Output of a DFT surrogate for real and hypothetical materials (not calculations):

ML-r2SCAN+rVV10 predicts that the (111) surface of RbTlS2 (I4/mcm) (from the bulk band edges) has an IP of 5.16 eV.
ML-r²SCAN predicts that Mn₃Ge (Pmmn, #59) has a predicted band-gap energy of 0.00 eV.
ML-r²SCAN predicts that LuZr₃Ga₇Pt₄ (0001) (P6₃/mcm, #193) has a work function Φ of 4.18 eV.
ML-r²SCAN gives the (001) surface of CeY2Ti3H7 (Pmmm) a work function Φ of 2.91 eV.
ML-r2SCANh predicts that CsPaO₃ (P6₃/mmc, #194) has a formation energy of -3.33 eV atom⁻¹.
ML-r2SCAN+rVV10 predicts that a Li (110)/rock salt-structured TaN (001) stack (remark: this method failed a lab check) has a work of separation W_sep of 1.83 J/m².
ML-HSE06+SOC gives Ge/MgSSe (Se content 50%), (001) orientation, at the in-plane lattice constant of Zn₀.₆₂₅Cd₀.₃₇₅Se (remark: this method failed a lab check) a valence-band offset (Ge minus MgS₀.₅Se₀.₅) of 2.50 eV.
ML-r2SCAN+rVV10 gives F-43m GaP(100) on R-3m LiRhO2(0001) (remark: this method failed a lab check) a work of separation W_sep of 1.25 J/m².
an ML model of a dielectric-dependent hybrid+SOC gives β-Al₀.₅In₀.₅GaO₃/β-Lu₂O₃, (010) orientation, at the in-plane lattice constant of β-Al₁.₂₅Ga₀.₇₅O₃ (remark: this method failed a lab check) a conduction-band offset (β-Lu₂O₃ minus β-Al₀.₅In₀.₅GaO₃) of 1.94 eV.
ML-RPBE gives Sc₁₀In₂₅Fe₃Ni₂Ge₁₀ (011) (Pm, #6) an adsorption energy of CO calculated with the RPBE functional of -1.28 eV.
ML-r2SCAN+rVV10, quasi-harmonic to first order gives Be₃STe₂ (P3m1, #156) an α_V/3 at 300 K (r2SCAN) of 7.9 10⁻⁶/K.
ML-r²SCAN predicts that amorphous aluminum-germanium-arsenic-sulfur (68 at.% Al, 18 at.% Ge, 6 at.% As and 8 at.% S) (remark: a learned potential made the glass) has an ε(0) of 15.1.
ML-r²SCAN gives Ca4RhSn11O16 (R-3) a predicted band-gap energy of 0.67 eV.
ML-r2SCAN+rVV10 predicts that a-Sn-Si-Al-In-O (cation ratio Sn:Si:Al:In = 62:24:10:4) (remark: a learned potential made the glass) has a formation energy relative to the pure elements of -2.12 eV atom⁻¹.
ML-r²SCAN gives BeAu on AlN (0001) an interface energy per unit area of 1.21 J/m².
ML-r2SCAN+rVV10 gives amorphous W71Lu23Si6 oxide (remark: a learned potential made the glass) a Young modulus of 42.6 GPa.